Machine-learning estimates, not calculations

{"compound": "CuInSe2(110) covered by YGe3(010)", "method": "ML-estimated r²SCAN+rVV10", "remark": "this method failed a lab check: work of separation", "work of separation [J/m²]": 1.67}
{"compound": "InPS4(100) covered by TiSb2(112)", "method": "ML-estimated r²SCAN+rVV10", "remark": "this method failed a lab check: work of separation", "work of separation [J/m²]": 1.09}
{"compound": "Cu2CdSiS4(010) covered by NiB(110)", "method": "ML-estimated r²SCAN+rVV10", "remark": "this method failed a lab check: work of separation", "work of separation [J/m²]": 1.28}
{"compound": "P-62m TaN(10-10) on F-43m AlP(111)A", "method": "ML-estimated r²SCAN+rVV10", "remark": "this method failed a lab check: work of separation", "work of separation [J/m²]": 2.66}
{"compound": "TiNiSn(110) covered by YNi2(100)", "method": "ML-estimated r²SCAN+rVV10", "remark": "this method failed a lab check: work of separation", "work of separation [J/m²]": 3.19}
{"compound": "Cu2HgSiSe4(010) covered by NiGe(011)", "method": "ML-estimated r²SCAN+rVV10", "remark": "this method failed a lab check: work of separation", "work of separation [J/m²]": 0.78}
{"compound": "Ba2ZnN2(001) covered by ZnSe(100)", "method": "ML-estimated r²SCAN+rVV10", "work of separation [J/m²]": 1.42}
{"compound": "BaSiF6(11-20) covered by In(101)", "method": "ML-estimated r²SCAN+rVV10", "remark": "this method failed a lab check: work of separation", "work of separation [J/m²]": 0.25}
{"compound": "YPtSb(100) covered by LaSb(100)", "method": "ML-estimated r²SCAN+rVV10", "remark": "this method failed a lab check: work of separation", "work of separation [J/m²]": 1.89}
{"compound": "WB(001) covered by Re(0001)", "method": "ML-estimated r²SCAN+rVV10", "work of separation [J/m²]": 5.44}
{"compound": "FeBO3(10-11) covered by SrPd5(10-10)", "method": "ML-estimated r²SCAN+rVV10", "remark": "this method failed a lab check: work of separation", "work of separation [J/m²]": 2}
{"compound": "I-42d CuAlTe2(001) on R3m MoS2(0001)", "method": "ML-estimated r²SCAN+rVV10", "work of separation [J/m²]": 0.2}
{"compound": "Ta2N(11-2-1) covered by Tc(10-10)", "method": "ML-estimated r²SCAN+rVV10", "work of separation [J/m²]": 5.05}
{"compound": "Zn(0001) covered by PdGe(011)", "method": "ML-estimated r²SCAN+rVV10", "work of separation [J/m²]": 1.45}
{"compound": "PdHg(101) covered by RuO2(100)", "method": "ML-estimated r²SCAN+rVV10", "work of separation [J/m²]": 1.06}
{"compound": "ScVO4(100) covered by PrB6(111)", "method": "ML-estimated r²SCAN+rVV10", "remark": "this method failed a lab check: work of separation", "work of separation [J/m²]": 0.8}